Please note that all values here are machine-learned estimates of the indicated method's results, not actual calculations or measurements. Some random noise has been added.

For a Ta–Au defect pair (Ta(i)–Au(i)) in Si-I, the binding energy Eb (neutral defects, energy cost of separating the pair) at the surrogate HSE level of theory is 1.46 eV.
Applied to the Hf-Ni pair (Hf_Ge–Ni_Ge) in zincblende Si₀.₅Ge₀.₅ (ordered alloy), surrogate HSE gives the association energy (isolated defects minus complex) for neutral defects as about 0.68 eV.
Note on the complex formed when an interstitial S atom joins the dopant-decorated vacancy Al3V in diamond-cubic Ge (remark: all defects neutral): interstitial trapping energy with surrogate HSE is 5.09 eV.
The surrogate HSE binding energy Eb (isolated defects minus complex) for neutral defects for Fe on Ge's site next to Mg on Ge's site in diamond-cubic Ge (Fd-3m) is 0.9 eV.
Our surrogate HSE estimate of the pairing energy (neutral defects, > 0 is attractive) for the Sn_{Ge}–H_{Si} center in zinc-blende Si0.5Ge0.5 (alloy with ordered site occupancy) is 1.4 eV.
If surrogate HSE is used for an interstitial Ni atom attached to the vacancy-dopant cluster BV in Ge, the resulting sequential binding energy (energy with which the preformed neutral cluster holds one further neutral interstitial) is 3.6 eV.
